Estimates, from a fitted model

Columns: ML-estimated melting point [K]; ML-estimated formation enthalpy [eV/atom]
YbSn2 is 1186, -0.61
Pb₃SO₅ is 1051, -1.33
LuSi₂Ni₂ is 1899, -0.79
Fe₃La is 1385, 0.00
CdBaF₄ is 1290, -3.28
MgZnPt₅ is 1640, -0.51
R3̄ CuSiGe₂Se₆ is 859, -0.38
In₃V is 1089, 0.02